- AcPtAl3 (I4mm): ML-r2SCAN shear modulus 48.9 GPa
- KCoCr(PO4)2 (P21/c): ML-r2SCAN+U shear modulus 46.2 GPa
- Mg2ZnS6 (P21/c): ML-r2SCAN+rVV10 shear modulus 34.0 GPa
- Ba2Hf2Ge3Te12 (I41/acd): ML-r2SCAN shear modulus 14.5 GPa
- Ba2TiNb2Zn2In9 (C2/m): ML-r2SCAN shear modulus 35.8 GPa
- magnesium cobalt boride MgCoB4 (Pbam): ML-r2SCAN shear modulus 152 GPa
- V2CoNi intermetallic (I4/mmm): ML-r2SCAN shear modulus 79 GPa
- HfAl intermetallic (Fm-3m): ML-r2SCAN shear modulus 41.4 GPa
- NaZn3Mg2Cd2Bi4 (P-42m): ML-r2SCAN+rVV10 shear modulus 16.3 GPa
- Ga4SiS4 (Pa-3): ML-r2SCAN shear modulus 33.4 GPa
- AcIr2Ga3 intermetallic (P6/mmm): ML-r2SCAN shear modulus 52 GPa
- yttrium copper silver fluoride Y5Cu18Ag4F48 (R-3): ML-r2SCAN shear modulus 18.9 GPa